# ML estimates for possibly hypothetical materials (not first-principles results)

[ML-r²SCAN+rVV10 and r²SCAN] Sr3Ga2As4 in C2/c: total infrared intensity = 2456 km/mol